Properties predicted by machine learning for materials that may not exist (not first-principles results).

ML-HSE predicts that Na₂S₃ [C2/c] has a high-frequency dielectric constant of 4.12.
ML-r²SCAN gives Ca₂MgGeF₂ [P6₃/mmc] a high-frequency dielectric constant of 7.19.
ML-r²SCAN predicts that BaTb₂PdO₅ [Pnma] has a high-frequency dielectric constant of 5.07.
ML-r²SCAN predicts that YVO₄ [P2₁/c] has a high-frequency dielectric constant of 4.14.
ML-r²SCAN predicts that K₂SnO₂ [P1̄] has an optical dielectric constant calculated with r2SCAN of 3.51.
ML-HSE06, on the structure from r²SCAN+U gives Cu2NiGeO5 [C2/m] a high-frequency dielectric constant of 4.03.
ML-r²SCAN gives BaSrOCl2 [C2/m] a high-frequency dielectric constant of 2.85.
ML-r²SCAN and HSE06 predicts that AsRuF₆ [P1̄] has a high-frequency dielectric constant of 2.81.
ML-HSE predicts that Ca₄CeTi₃O₁₂ [I4mm] has a high-frequency dielectric constant of 4.63.
ML-HSE gives AgBi2SiO6 [R3] a high-frequency dielectric constant of 7.06.
ML-HSE gives RaTiOF4 [Pca21] a high-frequency dielectric constant of 2.78.
ML-HSE gives Cs₂ZnCl₄ [Fd3̄m] a high-frequency dielectric constant of 2.57.
ML-r²SCAN and PBEsol+U gives Sc2Cu2Ag2Sn2GeS10 [I-42m] a high-frequency dielectric constant of 9.3.
ML-HSE predicts that Mg₃CoO₄ [Pc] has a high-frequency dielectric constant of 3.35.
ML-r²SCAN and r²SCAN+rVV10 gives MgCdSSe [R3m] a high-frequency dielectric constant of 4.93.
ML-r²SCAN gives In3AlP4 [I-42m] a high-frequency dielectric constant of 8.9.
ML-HSE predicts that WAs₃(PO₄)₆ [P1] has a high-frequency dielectric constant of 3.04.
ML-r²SCAN predicts that Th₂Mn₃PbO₈ [I4₁/amd] has a high-frequency dielectric constant of 5.38.
ML-HSE gives InF₃ [P3̄c1] a high-frequency dielectric constant of 2.19.
ML-r²SCAN gives CaZnTeS [R3m] an optical dielectric constant calculated with r2SCAN of 5.31.
ML-r²SCAN+U and HSE06 predicts that ZrV₂O₅ [Cc] has a high-frequency dielectric constant of 5.02.
ML-r²SCAN predicts that YMg₂AlIn₂Te₄O₄ [P1̄] has a high-frequency dielectric constant of 6.50.
ML-GGA-PBEsol gives huntite-type GdAl₃(BO₃)₄ a high-frequency dielectric constant of 3.40.
ML-HSE06, on the structure from r²SCAN+U predicts that YTiO₃ [P2₁] has an electronic contribution to the relative permittivity at the HSE06 level of 4.68.